Estimates, from a fitted model

# ML-estimated formation energy [eV atom⁻¹]; ML-estimated Debye temperature [K]; ML-estimated atomic volume [Å³]; ML-estimated melting point [kelvin]
RbIr4N8 0.26 343 12.59 1416
BiS0.8Te0.2I -0.37 133 31.5 798
Na0.92Ag0.08NdF4 -3.87 353 13.73 1135
NaH2F3 -2.17 323 11.06 375
Ti3SiC (#140) -0.84 590 13.55 2380
Sb5O8 -1.49 268 16.50 955
AsO11Te4 -1.19 275 14.21 939
CsNa2AlPbBr10 -1.43 115 34.7 636
Li2SnCl6 (#225) -1.58 221 22.7 674
CrOs (#221) 0.05 412 13.19 2285
DyAlSe3 -1.60 221 25.5 1369
Er2Al (#63) -0.37 233 25.3 1341
Sm4HfGeSe2O8 -3.20 353 15.62 1985
LuSO4Cl -2.45 299 16.09 1237
NdDySb2 -1.28 235 30.1 2241
LuMg2Br7 -1.93 158 29.4 919